Estimates, from a fitted model

Each compound, then its ML-estimated band gap [electron-volts]
Nd₂Tc₂O₆.₃S₀.₇ is 1.27
Al₀.₇₇₈₁Ga₄.₄₀₈₉Cu₁.₂₂₂Se₇.₅₉₁ is 1.99
FeO₆Y₃ is 2.93
NaSb₂.₃As₀.₇F₁₀ is 4.96
Ho0.95Er0.05ScO3 is 5.86
Ta₂Tl₃Cu₃AsSe₁₄ is 0.95
GdAlS₃ is 3.01
Pmmn Er0.95Bi0.05SeI is 2.47
YAgOS is 2.63
TlTb₀.₉Sm₀.₁Te₂ is 0.92
Y₂MgCr₄SnO₁₂ is 2.63
Cu11P6O26 is 2.77
RbK₀.₉Cs₀.₁S is 2.97
BeBr₁.₉₈Cl₀.₀₂ is 6.62
Ga₁.₉₄Al₀.₀₆O₃ is 5.03
Ag₇NbS₂.₄O₃.₆ is 1.39
Zn₁.₀₀₇Te₀.₃₇₈S₀.₅₆₇Sb₀.₀₄₉ is 2.28
Cs₂FeGe₃Se₈ (No. 4) is 1.84
Ba2Mn2Te2H9 is 2.11
RbCuZr₀.₈₅Ti₀.₁₅S₃ is 1.24
CsGaO₂ is 4.92
DyFe₀.₉Co₀.₁O₃ is 1.97
Cmcm Ag0.4Na0.6C6F5 is 2.86
K₂Ni₃SSe₆ is 0.82